Provenance: each value below was estimated by a machine-learned model emulating the named method, and none was calculated or measured. Some random noise has been added.

As for Os(0001) on β-gallia-type Ga$_2$O$_3$(100) with 9.5 atoms of N per square nanometre between them (remark: not checked against measurements), the work of separation (relaxed separated slabs minus the joined interface, per unit area, with the impurity on its preferred side) with surrogate r2SCAN meta-GGA comes out at 0.2 J/m2.
Question: For W(110) on LaOBr(001) with 3/4 ML of S trapped beneath the film (remark: this method failed a lab check: a work of adhesion's change between two substrates), what is the interfacial work of separation (both surfaces relaxed, impurity retained by the one that binds it more strongly) in surrogate r2SCAN+rVV10? Answer: about 0.5 J/m2.
Method: surrogate r2SCAN+rVV10; property: separation energy per unit area (after relaxation, impurity kept on the side that minimizes the energy); structure: the Pb(001)/TaSi$_2$(11$\bar{2}$1) interface with 1.40 ML of Cl (remark: this method has passed no lab check, and failed one on pairs that react); value: 1.08 J/m2.
The predicted segregation energy per atom (most stable interface position minus a position inside the semiconductor) for TaPt$_2$ on Si(100) with an interstitial O atom at the interface (remark: an idealized interface), using surrogate r2SCAN meta-GGA, is about -0.64 eV.
With exchange and correlation described by surrogate r2SCAN meta-GGA, the interface segregation energy (referenced to the dopant inside the semiconductor, negative if the best interface site attracts it) for the Au/SiGe(100) interface with substitutional Sn on the Si site (remark: an idealized interface) is -0.6 eV.
Evaluating the work of separation (relaxed separated slabs minus the joined interface, per unit area, with the impurity on its preferred side) for Sb(0001) on Hf-terminated HfB$_2$(0001) with Cl at an areal density of 4.9 nm^-2 where the two meet (remark: not checked against measurements) with surrogate r2SCAN meta-GGA gives 0.4 J/m2.
For the defect in elemental silicon-I made by adding the Zn_i defect to a vacancy decorated with three As on adjacent substitutional sites (remark: all defects neutral), we find the surrogate HSE06 hybrid DFT stepwise interstitial binding energy to be 4.7 eV.
